Properties predicted by machine learning for known or invented materials (not first-principles results).

When MgB2C2 (Pmmn) is calculated with ML-DFT (PBEsol), the shear modulus is 104 GPa. When Mg₂LaCa₂ (Cmcm) is calculated with ML-DFT (r2SCAN), the shear modulus is 15.2 GPa. We ran ML-DFT (r2SCAN) on KInTe₂O₆ (Pnma) and found that its shear modulus is 24.1 GPa. We ran ML-DFT (r2SCAN) on HgMgF4 (P21/c) and found that its shear modulus is 29.2 GPa. When Ta8Ir (I4/mmm) is calculated with ML-r2SCAN+rVV10, the shear modulus is 78 GPa. We ran ML-DFT (r2SCAN) on SnAg₅Mg₄ (P4/mmm) and found that its shear modulus is 23.1 GPa. When Y₆SiSe₃S₂ (C2/m) is calculated with ML-DFT (r2SCAN), the shear modulus is 51 GPa. When BaLaCuCoO5 (P4mm) is calculated with ML-r2SCAN+U, the shear modulus is 64 GPa.